# Surrogate-model predictions for real and hypothetical materials

Compound, Space group, Method, Mean electron mass [electron masses]
Ag2ZnGeTe2S2, "Ia-3, No. 206", ML-r2SCAN+rVV10, 0.143
BaCu3Hf18O38, "P-1, No. 2", ML-r2SCAN+U, 11.8